Machine-learning estimates, not calculations

| Crystal | Theory | Remark | Result |
|---|---|---|---|
| Pnma TiSi(001) on P21/c Co2Al9(101) | estimated r2SCAN+rVV10 | - | work per unit area to separate the interface into two free surfaces 3.36 J m-2 |
| Na(100) [Im-3m]/LuNiSb(110) [F-43m] interface | estimated r2SCAN+rVV10 | this method failed a lab check: work of separation | work per unit area to separate the interface into two free surfaces 1 J m-2 |
| interface between Li(110) and CaZrO3(001) | estimated r2SCAN+rVV10 | this method failed a lab check: a work of adhesion's change between two substrates | reversible work per unit area to separate the interface into two free surfaces 1.12 J m-2 |
| interface between Pt(001) and ZnWO4(010) | estimated r2SCAN+rVV10 | this method failed a lab check: a work of adhesion's change between two substrates | reversible work per unit area to separate the interface into two free surfaces 0.85 J m-2 |
| Fm-3m Na2Te(110) on C2/m BaBiO3(010) | estimated r2SCAN+rVV10 | - | work per unit area to separate the interface into two free surfaces 0.78 J m-2 |
| ScGe(001) [Cmcm]/Ta2O5(100) [C2/c] interface | estimated r2SCAN+rVV10 | this method failed a lab check: work of separation | work per unit area to separate the interface into two free surfaces 1.45 J m-2 |
| Fm-3m Pd(110) on Im-3m Nb(111) | estimated r2SCAN+rVV10 | - | work per unit area to separate the interface into two free surfaces 5.44 J m-2 |
| PdCu3(110) [Pm-3m]/Ca3SiO(100) [Pnma] interface | estimated r2SCAN+rVV10 | this method failed a lab check: work of separation | work per unit area to separate the interface into two free surfaces 2.31 J m-2 |
| CaCO3(0001) [R-3c]/CaF2(111) [Fm-3m] interface | estimated r2SCAN+rVV10 | - | work per unit area to separate the interface into two free surfaces 0.74 J m-2 |
| RbCl(110) [Fm-3m]/GeAsSe(001) [Pnna] interface | estimated r2SCAN+rVV10 | - | work per unit area to separate the interface into two free surfaces 0.21 J m-2 |
| Cmcm TiSi2(021) on Fm-3m Pd(111) | estimated r2SCAN+rVV10 | - | work per unit area to separate the interface into two free surfaces 4.33 J m-2 |
| Ge(100) [Fd-3m]/CoAl2O4(100) [Fd-3m] interface | estimated r2SCAN+rVV10 | - | work per unit area to separate the interface into two free surfaces 1.66 J m-2 |
| Mo5Si3(100) [I4/mcm]/CaH2(100) [Pnma] interface | estimated r2SCAN+rVV10 | this method failed a lab check: work of separation | work per unit area to separate the interface into two free surfaces 2.09 J m-2 |
| interface between Li(110) and Na2O(111) | estimated r2SCAN+rVV10 | this method failed a lab check: a work of adhesion's change between two substrates | reversible work per unit area to separate the interface into two free surfaces 0.62 J m-2 |
| interface between Sr(001) and NiSi2(110) | estimated r2SCAN+rVV10 | this method has passed no lab check, and failed one on pairs that react | reversible work per unit area to separate the interface into two free surfaces 1.94 J m-2 |
| TaNi3(001) [Pmmn]/RbAlF4(100) [P4/mbm] interface | estimated r2SCAN+rVV10 | this method failed a lab check: work of separation | work per unit area to separate the interface into two free surfaces 0.49 J m-2 |
| Pm-3m MgPd(111) on C2/m CuAl(001) | estimated r2SCAN+rVV10 | - | work per unit area to separate the interface into two free surfaces 3.11 J m-2 |
| NbO(110) [Pm-3m]/BaCu2O2(001) [I41/amd] interface | estimated r2SCAN+rVV10 | this method failed a lab check: work of separation | work per unit area to separate the interface into two free surfaces 1.63 J m-2 |
| Pa(110) [I4/mmm]/TaN(11-20) [P-62m] interface | estimated r2SCAN+rVV10 | - | work per unit area to separate the interface into two free surfaces 4.47 J m-2 |
| CaCrO4(100) [I41/amd]/CaAgAs(0001) [P-62m] interface | estimated r2SCAN+rVV10 | - | work per unit area to separate the interface into two free surfaces 1.05 J m-2 |
| P63/mmc Er(0001) on Pbcn W2C(101) | estimated r2SCAN+rVV10 | - | work per unit area to separate the interface into two free surfaces 4.3 J m-2 |
| R-3m LiPb(01-12) on Pnma Sr3GeO(001) | estimated r2SCAN+rVV10 | this method failed a lab check: work of separation | work per unit area to separate the interface into two free surfaces 0.84 J m-2 |
| interface between Rh(111) and W5Si3(101) | estimated r2SCAN+rVV10 | this method has passed no lab check, and failed one on pairs that react | reversible work per unit area to separate the interface into two free surfaces 5.35 J m-2 |
| HgPo(100) [Fm-3m]/PtCoO2(11-20) [R-3m] interface | estimated r2SCAN+rVV10 | - | work per unit area to separate the interface into two free surfaces 1.7 J m-2 |
| Mo(110) on YF3(001) (β-YF3 structure) | estimated r2SCAN+rVV10 | this method failed a lab check: a work of adhesion's change between two substrates | reversible work per unit area to separate the interface into two free surfaces 0.88 J m-2 |
| LiF(100) [Fm-3m]/PdS(001) [P42/m] interface | estimated r2SCAN+rVV10 | - | work per unit area to separate the interface into two free surfaces 0.35 J m-2 |
| Pm-3m LaMg(100) on Pm-3n Nb3Au(100) | estimated r2SCAN+rVV10 | - | work per unit area to separate the interface into two free surfaces 2.57 J m-2 |
| interface between Nb(110) and N-terminated MoN(11−20) | estimated r2SCAN+rVV10 | this method has passed no lab check, and failed one on pairs that react | reversible work per unit area to separate the interface into two free surfaces 3.98 J m-2 |
| Ba3SnO(100) [Pm-3m]/Be(0001) [P63/mmc] interface | estimated r2SCAN+rVV10 | - | work per unit area to separate the interface into two free surfaces 1.82 J m-2 |
| P63/mmc Tm(0001) on R-3m RbTbSe2(10-14) | estimated r2SCAN+rVV10 | this method failed a lab check: work of separation | work per unit area to separate the interface into two free surfaces 1.33 J m-2 |
| I-42d ZnSiAs2(100) on P-4m2 Ga2AsP(001) [zincblende (100)] | estimated r2SCAN+rVV10 | - | work per unit area to separate the interface into two free surfaces 0.83 J m-2 |
| Pr2O2S(01-11) [P-3m1]/BaTiO3(100) [Amm2] interface | estimated r2SCAN+rVV10 | - | work per unit area to separate the interface into two free surfaces 1.69 J m-2 |